Properties predicted by machine learning for materials that may not exist

According to an ML model of a dielectric-dependent hybrid+SOC, the interface of Ba0.5Sr0.5HfO3 with CaZr0.75Hf0.25O3, strained to Ba0.5Pb0.5TiO3 (001) (remark: this method failed a lab check) has a barrier height for electrons going from Ba0.5Sr0.5HfO3 to CaZr0.75Hf0.25O3 of 0.32 eV.